Estimated by a model fitted to DFT

estimated r2SCAN+rVV10 gives the Ni(111)/Ta-ended CuAl2-structured Ta$_{2}$B(001) interface (remark: this method has passed no lab check, and failed one on pairs that react) a work of separation of 5.1 J/m2.